Estimated by a model fitted to DFT

[surrogate r²SCAN+rVV10] film of Nb₅Si₃(100) on Tc(101̄1): work of separation = 4.84 J/m²